Machine-learning estimates, not calculations

When TiW(110) [bcc (110)] deposited on Si3Ge(112) [diamond structure (110)] is calculated with estimated r2SCAN+rVV10 (remark: this method failed a lab check: work of separation), the work of separation is 3.7 J/m².
When Ag2F(01-11) deposited on Ti3AlN(110) is calculated with estimated r2SCAN+rVV10, the work of separation is 3.8 J/m².
When P63mc ZnO(10-10) on C2/c LiTa3O8(010) is calculated with estimated r2SCAN+rVV10, the work of separation is 1.9 J/m².
When Ta(110) on Mo2C(101) (ζ-Fe2N structure) is calculated with estimated r2SCAN+rVV10 (remark: this method has passed no lab check, and failed one on pairs that react), the work of separation is 5 J/m².
We ran estimated r2SCAN+rVV10 on Mo3Ga(100) deposited on PbF2(111) (remark: this method failed a lab check: work of separation) and found that its work of separation is 1.1 J/m².
When Pna21 CdP2(100) on Immm Na2PtO2(001) is calculated with estimated r2SCAN+rVV10, the work of separation is 0.4 J/m².
We ran estimated r2SCAN+rVV10 on Os(0001) on a CoSi(110) substrate (remark: this method has passed no lab check, and failed one on pairs that react) and found that its work of separation is 4.3 J/m².
When TaAs(101) deposited on ScSi(111) is calculated with estimated r2SCAN+rVV10, the work of separation is 2.4 J/m².